Output of a DFT surrogate for known or invented materials:

| Crystal | Symmetry | Method | Remark | Result |
|---|---|---|---|---|
| LuNbO4 | R-3m | ML-HSE | - | formation enthalpy -3.2 eV/atom |
| amorphous Zn38As33Si22Al7 oxide | - | ML-r2SCAN+rVV10 | a learned potential made the glass | formation energy E_f -2.1 eV/atom |
| Pt(111) on BeO(10−10) (wurtzite structure) | - | ML-r2SCAN+rVV10 | this method failed a lab check | work of interfacial separation per unit area 0.8 J/m2 |
| monoclinic MnScO3 | P2_1/c | ML-r2SCAN+U | - | predicted band-gap energy 1.1 eV |